Estimated by a model fitted to DFT

Crystal, Case, Method, Long-range migration barrier [eV]
SiC, "Co on C moving with a neighbouring V_C, q = 0, 4H", estimated HSE06, 4.07